Neural-network predictions:

AlN (0001)–Sc interface by ML-r²SCAN -> specific interface energy γ_i -0.86 J m-2
GaSb (001)–CuAl interface by ML-r²SCAN -> specific interface energy γ_i 1.02 J m-2
VRh3 on AlSb(110) by ML-r²SCAN -> specific interface energy γ_i -0.03 J m-2
InGaAs2 (110)–Zr5Ge3 interface by ML-r²SCAN -> specific interface energy γ_i 0.16 J m-2
AlGaN2 (000-1)–RhTe2 interface by ML-r²SCAN -> specific interface energy γ_i 1.98 J m-2
AlSb (110)–W5Si3 interface by ML-r²SCAN -> specific interface energy γ_i 1.50 J m-2
RhO2 on AlGaN2(10-10) by ML-r²SCAN -> specific interface energy γ_i -0.96 J m-2
AlGaSb2 (001)–TiH2 interface by ML-r²SCAN -> specific interface energy γ_i 1.09 J m-2
CoSi2 on AlGaAs2(110) by ML-r²SCAN -> specific interface energy γ_i 1.51 J m-2
GaP (001)–YSn3 interface by ML-r²SCAN -> specific interface energy γ_i 0.17 J m-2
Ga2AsSb (110)–CuS2 interface by ML-r²SCAN -> specific interface energy γ_i -0.14 J m-2
diamond (111)–Nb3Pb interface by ML-r²SCAN -> specific interface energy γ_i 3.06 J m-2